Surrogate-model predictions

ZnO (P63mc), As migration by the interstitial mechanism, wurtzite, charge +1 | ML-predicted r2SCAN | diffusion barrier: 1.02 eV
ZnSe, +2 state of the interstitial Re atom, zinc-blende | ML-estimated r2SCAN | migration enthalpy: 1.06 eV
Y2O3, -1 state of P in interstitial configuration, bixbyite | ML-HSE06 | migration barrier: 1.45 eV
SnO2 (P42/mnm), +1 state of the K interstitial, rutile | ML-r2SCAN | activation energy for migration: 0.29 eV
litharge-type SnO, Pt in interstitial configuration in the 0 charge state | estimated HSE06 | migration barrier: 0.98 eV
Al2O3 (R-3c), interstitial silver diffusion, corundum, charge 0 | ML-predicted r2SCAN | long-range migration barrier: 1.32 eV
ZnS (F-43m), Br migration by the interstitial mechanism, zinc-blende, charge -1 | ML-estimated r2SCAN | kinetic barrier to long-range diffusion: 0.66 eV
MgO (Fm-3m), Sc migration by the interstitial mechanism, rock-salt, charge +3 | ML-estimated r2SCAN | diffusion barrier: 2.12 eV